Machine-learning estimates for possibly hypothetical materials (not first-principles results)

Calculations on β-Al1.5In0.25Ga0.25O3/β-Al1.25In0.25Ga0.5O3, coherently strained to (001)-oriented β-Al0.25Ga1.75O3 with an ML model of a dielectric-dependent hybrid with spin–orbit coupling (remark: this method failed a lab check) yield a barrier height for electrons going from β-Al1.5In0.25Ga0.25O3 to β-Al1.25In0.25Ga0.5O3 of -0.2 eV.
Calculations on β-AlIn0.25Ga0.75O3/β-Al0.75In0.5Ga0.75O3 on β-Al1.5Ga0.5O3(−201) with an ML model of a dielectric-dependent hybrid with spin–orbit coupling (remark: this method failed a lab check) yield a barrier height for electrons going from β-AlIn0.25Ga0.75O3 to β-Al0.75In0.5Ga0.75O3 of -0.5 eV.
With an ML model of a dielectric-dependent hybrid with spin–orbit coupling, we obtain for β-(InxGa1−x)2O3 (x = 0.25)/β-(AlxGa1−x)2O3 (x = 0.625), coherently strained to (010)-oriented β-In0.25Ga1.75O3 (remark: this method failed a lab check) a barrier height for electrons going from β-In0.5Ga1.5O3 to β-Al1.25Ga0.75O3 of 1.6 eV.
With an ML model of a dielectric-dependent hybrid with spin–orbit coupling, we obtain for BiGaO3/LaGaO3, coherently strained to (001)-oriented SrTiO3 (remark: this method failed a lab check) a barrier height for electrons going from BiGaO3 to LaGaO3 of 1.5 eV.
With an ML model of a dielectric-dependent hybrid with spin–orbit coupling, we obtain for SrZrxHf1−xO3 (x = 0.25)/SrZrxSn1−xO3 (x = 0.25), coherently strained to (001)-oriented PrScO3 (remark: this method failed a lab check) a barrier height for electrons going from SrZr0.25Hf0.75O3 to SrZr0.25Sn0.75O3 of -0.9 eV.
With an ML model of a dielectric-dependent hybrid with spin–orbit coupling, we obtain for SrZrxSn1−xO3 (x = 0.5)/SrSnO3, coherently strained to (001)-oriented CaSnO3 (remark: this method failed a lab check) a barrier height for electrons going from SrZr0.5Sn0.5O3 to SrSnO3 of -2.4 eV.
Calculations on β-(AlxIn1−x)2O3 (x = 0.75)/β-(AlxGa1−x)2O3 (x = 0.25), coherently strained to (010)-oriented β-Al0.5In0.5GaO3 with an ML model of a dielectric-dependent hybrid with spin–orbit coupling (remark: this method failed a lab check) yield a barrier height for electrons going from β-Al1.5In0.5O3 to β-Al0.5Ga1.5O3 of -0.4 eV.
With an ML model of a dielectric-dependent hybrid with spin–orbit coupling, we obtain for β-Al1.25In0.5Ga0.25O3/β-(AlxGa1−x)2O3 (x = 0.375), coherently strained to (−201)-oriented β-AlGaO3 (remark: this method failed a lab check) a barrier height for electrons going from β-Al1.25In0.5Ga0.25O3 to β-Al0.75Ga1.25O3 of 0.1 eV.
Calculations on NaNbO3/Sr0.5Pb0.5TiO3 on AgTaO3(001) with an ML model of a dielectric-dependent hybrid with spin–orbit coupling (remark: this method failed a lab check) yield a barrier height for electrons going from NaNbO3 to Sr0.5Pb0.5TiO3 of 0.3 eV.
With an ML model of a dielectric-dependent hybrid with spin–orbit coupling, we obtain for BaTiO3/NaSbO3, coherently strained to (001)-oriented SrTiO3 (remark: this method failed a lab check) a barrier height for electrons going from BaTiO3 to NaSbO3 of -1.0 eV.
With an ML model of a dielectric-dependent hybrid with spin–orbit coupling, we obtain for Ba0.5Sr0.5Hf0.25Sn0.75O3/SrHfO3, coherently strained to (001)-oriented SrHfO3 (remark: this method failed a lab check) a barrier height for electrons going from Ba0.5Sr0.5Hf0.25Sn0.75O3 to SrHfO3 of 1.6 eV.
Calculations on KTaO3/Sr0.5Ca0.5Zr0.5Hf0.5O3, coherently strained to (001)-oriented SrSn0.75Ti0.25O3 with an ML model of a dielectric-dependent hybrid with spin–orbit coupling (remark: this method failed a lab check) yield a barrier height for electrons going from KTaO3 to Sr0.5Ca0.5Zr0.5Hf0.5O3 of 2.2 eV.
With an ML model of a dielectric-dependent hybrid with spin–orbit coupling, we obtain for PbHfO3/KxAg1−xTaO3 (x = 0.5), coherently strained to (001)-oriented LaScO3 (remark: this method failed a lab check) a barrier height for electrons going from PbHfO3 to K0.5Ag0.5TaO3 of -0.4 eV.
With an ML model of a dielectric-dependent hybrid with spin–orbit coupling, we obtain for LaScO3/BaSnO3, coherently strained to (001)-oriented SrTiO3 (remark: this method failed a lab check) a barrier height for electrons going from LaScO3 to BaSnO3 of -3.3 eV.
With an ML model of a dielectric-dependent hybrid with spin–orbit coupling, we obtain for SrZrxHf1−xO3 (x = 0.5)/Ba0.5Pb0.5Sn0.25Ti0.75O3, coherently strained to (001)-oriented NdScO3 (remark: this method failed a lab check) a barrier height for electrons going from SrZr0.5Hf0.5O3 to Ba0.5Pb0.5Sn0.25Ti0.75O3 of -2.2 eV.
With an ML model of a dielectric-dependent hybrid with spin–orbit coupling, we obtain for CaSnO3/Na0.5Ag0.5TaO3 on PbSn0.5Ti0.5O3(001) (remark: this method failed a lab check) a barrier height for electrons going from CaSnO3 to Na0.5Ag0.5TaO3 of -0.2 eV.